Estimated by a model fitted to DFT

Li3NbO4 (100) [I-43m]/PdSe2 (001) [Pbca]; estimated r2SCAN+rVV10; work of separation 0.43 J/m²
MoB2 (10-11) [R-3m]/Cu2GeTe3 (010) [Imm2]; estimated r2SCAN+rVV10; work of separation 2.11 J/m²
Pm-3m ErMg(110) on Pm-3m Sc3InN(100); estimated r2SCAN+rVV10; work of separation 2.16 J/m²
GaN (10-10) [P63mc]/Ge2ON2 (010) [Cmc21]; estimated r2SCAN+rVV10; work of separation 3.42 J/m²